Machine-learning estimates, not calculations

surrogate r²SCAN+rVV10 predicts that a bcc W(111)/Gd3BiO3(20-1) junction (remark: this method failed a lab check: work of separation) has an ideal work of separation (W_sep) of 3.11 J m-2.